Compound, Symmetry, Method, Remark, Maximum zone-center phonon frequency (no LO-TO splitting) [1/cm]
RbAg3S2, C2/m, ML-r2SCAN, without LO-TO splitting, 265